Values estimated by a neural network for real and hypothetical materials:

## GaAs0.625P0.375/Al0.5Ga0.5P heterojunction, pseudomorphic on GaAs0.1875P0.8125(001)
ML-HSE06+SOC results
remark: this method failed a lab check
valence band offset of the first layer with respect to the second layer: 0.7 eV

## InP/Al0.625Ga0.375As0.5P0.5 heterojunction, pseudomorphic on InP(001)
ML-HSE06+SOC results
remark: this method failed a lab check
valence band offset of the first layer with respect to the second layer: -0.2 eV

## Al0.1875Ga0.8125As0.5P0.5/Al0.5625Ga0.4375As0.625P0.375 heterojunction, pseudomorphic on Si0.25Ge0.75(001)
ML-HSE06+SOC results
remark: this method failed a lab check
valence band offset of the first layer with respect to the second layer: 0.2 eV

## In0.5625Ga0.4375As/Al0.4375Ga0.5625As0.8125P0.1875 heterojunction, pseudomorphic on GaAs(001)
ML-HSE06+SOC results
remark: this method failed a lab check
valence band offset of the first layer with respect to the second layer: 0.5 eV

## In0.6875Ga0.3125As/Al0.375Ga0.625Sb heterojunction, pseudomorphic on GaSb(001)
ML-HSE06+SOC results
remark: this method failed a lab check
valence band offset of the first layer with respect to the second layer: -0.3 eV

## In0.3125Ga0.6875As/InAs0.1875P0.8125 heterojunction, pseudomorphic on InP(001)
ML-HSE06+SOC results
remark: this method failed a lab check
valence band offset of the first layer with respect to the second layer: 0.4 eV

## In0.75Ga0.25As/ZnS0.25Se0.0625Te0.6875 heterojunction, pseudomorphic on InP(001)
ML-HSE06+SOC results
remark: this method failed a lab check
valence band offset of the first layer with respect to the second layer: 0.3 eV

## In0.0625Al0.5625Ga0.375As/AlAs0.1875P0.8125 heterojunction, pseudomorphic on GaP(001)
ML-HSE06+SOC results
remark: this method failed a lab check
valence band offset of the first layer with respect to the second layer: 0.9 eV

## Al0.0625Ga0.9375N/In0.3125Al0.6875N heterojunction, pseudomorphic on In0.125Ga0.875N(0001)
ML-HSE06+SOC results
remark: this method failed a lab check
valence band offset of the first layer with respect to the second layer: 0.1 eV

## In0.0625Ga0.9375As/AlP heterojunction, pseudomorphic on GaAs0.3125P0.6875(001)
ML-HSE06+SOC results
remark: this method failed a lab check
valence band offset of the first layer with respect to the second layer: 1.3 eV

## Si0.8125Ge0.1875/Ge heterojunction, pseudomorphic on GaAs(001)
ML-HSE06+SOC results
remark: this method failed a lab check
valence band offset of the first layer with respect to the second layer: -0.5 eV

## GaP0.3125Sb0.6875/Si0.53125Ge0.46875 on GaAs(110)
ML-HSE06+SOC results
remark: this method failed a lab check
valence band offset of the first layer with respect to the second layer: 0.5 eV

## In0.125Ga0.875As/In0.1875Al0.25Ga0.5625As0.25P0.75 on InAs(001)
ML-HSE06+SOC results
remark: this method failed a lab check
valence band offset of the first layer with respect to the second layer: 0.3 eV

## GaSb/In0.6875Al0.3125As0.625Sb0.375 on InP(001)
ML-HSE06+SOC results
remark: this method failed a lab check
valence band offset of the first layer with respect to the second layer: 0.5 eV

## AlAs/In0.125Al0.875As on InP(001)
ML-HSE06+SOC results
remark: this method failed a lab check
valence band offset of the first layer with respect to the second layer: 0.0 eV

## Ge/Si0.5625Ge0.4375 heterojunction, pseudomorphic on InSb(110)
ML-HSE06+SOC results
remark: this method failed a lab check
valence band offset of the first layer with respect to the second layer: 0.2 eV

## Si0.59375Ge0.40625/Si0.875Ge0.09375Sn0.03125 heterojunction, pseudomorphic on GaAs(110)
ML-HSE06+SOC results
remark: this method failed a lab check
valence band offset of the first layer with respect to the second layer: 0.1 eV

## ZnS0.0625Se0.875Te0.0625/AlAs heterojunction, pseudomorphic on GaAs(110)
ML-HSE06+SOC results
remark: this method failed a lab check
valence band offset of the first layer with respect to the second layer: -0.4 eV

## GaSb/InAs0.9375P0.0625 on Ge(110)
ML-HSE06+SOC results
remark: this method failed a lab check
valence band offset of the first layer with respect to the second layer: 0.8 eV

## GaAs0.5Sb0.5/InP heterojunction, pseudomorphic on In0.625Al0.375As(001)
ML-HSE06+SOC results
remark: this method failed a lab check
valence band offset of the first layer with respect to the second layer: 0.8 eV

## AlAs0.25P0.75/InP heterojunction, pseudomorphic on GaSb(110)
ML-HSE06+SOC results
remark: this method failed a lab check
valence band offset of the first layer with respect to the second layer: 0.0 eV

## In0.5Al0.5As/Hg0.375Cd0.625Se on InAs(110)
ML-HSE06+SOC results
remark: this method failed a lab check
valence band offset of the first layer with respect to the second layer: 0.4 eV

## Al0.8125Ga0.1875P/Al0.1875Ga0.8125As0.125P0.875 heterojunction, pseudomorphic on GaAs(110)
ML-HSE06+SOC results
remark: this method failed a lab check
valence band offset of the first layer with respect to the second layer: -0.4 eV

## GaAs0.75P0.25/AlP on GaAs(001)
ML-HSE06+SOC results
remark: this method failed a lab check
valence band offset of the first layer with respect to the second layer: 0.8 eV